a-ZrO₂ with a crystalline WYC₂ overlayer | ML-r²SCAN (remark: a learned potential made the glass) | work of adhesion Wad for rigid separation 2.9 J m-2
a-HfO₂ with a crystalline RuTc overlayer | ML-r²SCAN (remark: a learned potential made the glass) | work of adhesion Wad for rigid separation 1.9 J m-2
largely disordered Zr3Rh on amorphous HfO2 with 2 O/nm² between them | ML-r²SCAN (remark: a learned potential made the glass) | work of adhesion Wad for rigid separation 3.9 J m-2
Ta3Mo on amorphous SiO2 | ML-r²SCAN (remark: a learned potential made the glass) | work of adhesion Wad for rigid separation 2.4 J m-2
a-ZrO₂ with a crystalline TiAlC₂ overlayer, with 7 interfacial O atoms per nm² | ML-r²SCAN (remark: a learned potential made the glass) | work of adhesion Wad for rigid separation 3.6 J m-2
a-HfSiO₄ with an AlW overlayer | ML-r²SCAN (remark: a learned potential made the glass) | work of adhesion Wad for rigid separation 1.2 J m-2
a-SiO₂ with a crystalline Ru₃W overlayer | ML-r²SCAN (remark: a learned potential made the glass) | work of adhesion Wad for rigid separation 1.1 J m-2
a-Al₂O₃ with a Nb₃Ag overlayer | ML-r²SCAN (remark: a learned potential made the glass) | work of adhesion Wad for rigid separation 1.3 J m-2
a-ZrO₂ with an AuMo overlayer, with 4.5 interfacial O atoms per nm² | ML-r²SCAN (remark: a learned potential made the glass) | work of adhesion Wad for rigid separation 2.6 J m-2
crystalline Al3Zr on amorphous Al2O3 with 7 O/nm² between them | ML-r²SCAN (remark: a learned potential made the glass) | work of adhesion Wad for rigid separation 2.3 J m-2
a-Al₂O₃ with a Be₃Pt overlayer | ML-r²SCAN (remark: a learned potential made the glass) | work of adhesion Wad for rigid separation 2.9 J m-2
Sb3Mg on amorphous SiO2 | ML-r²SCAN (remark: a learned potential made the glass) | work of adhesion Wad for rigid separation 0.6 J m-2
BeRe on amorphous Al2O3 | ML-r²SCAN (remark: a learned potential made the glass) | work of adhesion Wad for rigid separation 2.6 J m-2
a-SiO₂ with a Cu₃Tl overlayer | ML-r²SCAN (remark: a learned potential made the glass) | work of adhesion Wad for rigid separation 0.1 J m-2
a-ZrO₂ with a Lu₃Be overlayer | ML-r²SCAN (remark: a learned potential made the glass) | work of adhesion Wad for rigid separation 4.8 J m-2
a-HfO₂ with a largely disordered Tl₃Hf overlayer, with 7 interfacial O atoms per nm² | ML-r²SCAN (remark: a learned potential made the glass) | work of adhesion Wad for rigid separation 3.5 J m-2
a-SiO₂ with a Ru₃Mn overlayer | ML-r²SCAN (remark: a learned potential made the glass) | work of adhesion Wad for rigid separation 0.9 J m-2
a-Al₂O₃ with a PdW overlayer, with 2 interfacial O atoms per nm² | ML-r²SCAN (remark: a learned potential made the glass) | work of adhesion Wad for rigid separation 1.9 J m-2
a-HfO₂ with a Pt₃Co overlayer | ML-r²SCAN (remark: a learned potential made the glass) | work of adhesion Wad for rigid separation 1.7 J m-2
a-ZrO₂ with a MgZn overlayer | ML-r²SCAN (remark: a learned potential made the glass) | work of adhesion Wad for rigid separation 1.9 J m-2
a-Al₂O₃ with an IrTi overlayer, with 7 interfacial O atoms per nm² | ML-r²SCAN (remark: a learned potential made the glass) | work of adhesion Wad for rigid separation 2.9 J m-2
Ir3V on amorphous HfO2 with 4.5 O/nm² between them | ML-r²SCAN (remark: a learned potential made the glass) | work of adhesion Wad for rigid separation 2.9 J m-2
a-ZrO₂ with a Cu₃La overlayer | ML-r²SCAN (remark: a learned potential made the glass) | work of adhesion Wad for rigid separation 2.9 J m-2
a-HfO₂ with a crystalline Hf₃NbN₄ overlayer | ML-r²SCAN (remark: a learned potential made the glass) | work of adhesion Wad for rigid separation 2.6 J m-2
W3Ir on amorphous HfSiO4 | ML-r²SCAN (remark: a learned potential made the glass) | work of adhesion Wad for rigid separation 1.8 J m-2
AgZr on amorphous HfO2 | ML-r²SCAN (remark: a learned potential made the glass) | work of adhesion Wad for rigid separation 2.1 J m-2
a-Al₂O₃ with a crystalline NbRu overlayer, with 7 interfacial O atoms per nm² | ML-r²SCAN (remark: a learned potential made the glass) | work of adhesion Wad for rigid separation 2.2 J m-2
Pb3Zn on amorphous SiO2 | ML-r²SCAN (remark: a learned potential made the glass) | work of adhesion Wad for rigid separation 0.0 J m-2
a-Al₂O₃ with a MoTa overlayer, with 2 interfacial O atoms per nm² | ML-r²SCAN (remark: a learned potential made the glass) | work of adhesion Wad for rigid separation 2.4 J m-2
a-Al₂O₃ with a crystalline Pt₃W overlayer | ML-r²SCAN (remark: a learned potential made the glass) | work of adhesion Wad for rigid separation 2.0 J m-2
Ir3La on amorphous Al2O3 | ML-r²SCAN (remark: a learned potential made the glass) | work of adhesion Wad for rigid separation 2.0 J m-2
Ni3W on amorphous ZrO2 | ML-r²SCAN (remark: a learned potential made the glass) | work of adhesion Wad for rigid separation 2.1 J m-2